Properties predicted by machine learning for real and hypothetical materials

a-Si0.87Mg0.13O0.73N0.76 | ML-r2SCAN+rVV10 (remark: a learned potential made the glass) | formation energy -1.9 eV/atom